- Ta(111) on InN(10-10): ML-r²SCAN+rVV10 (remark: this method failed a lab check) interface separation energy 3.82 J m⁻²
- I-42d MgSiAs2(110) on P63/mmc WS2(0001): ML-r²SCAN+rVV10 (remark: this method failed a lab check) interface separation energy 0.22 J m⁻²
- P63/mmc Ru(0001) on Ibam Ba2ZnSb2(110): ML-r²SCAN+rVV10 (remark: this method failed a lab check) interface separation energy 1.61 J m⁻²
- Be(0001) on SnSe2(0001): ML-r²SCAN+rVV10 (remark: this method failed a lab check) interface separation energy 1.14 J m⁻²
- YGe3(001) on Li3P(0001): ML-r²SCAN+rVV10 (remark: this method failed a lab check) interface separation energy 0.88 J m⁻²
- Fm-3m CaF2(111) on C2221 BaNb2O6(001), fit 2: ML-r²SCAN+rVV10 (remark: this method failed a lab check) interface separation energy 0.81 J m⁻²
- Fm-3m LaTe(100) on Fm-3m CdO(100): ML-r²SCAN+rVV10 (remark: this method failed a lab check) interface separation energy 1.56 J m⁻²
- SrSe(100) on ScAl3C3(0001): ML-r²SCAN+rVV10 (remark: this method failed a lab check) interface separation energy 0.93 J m⁻²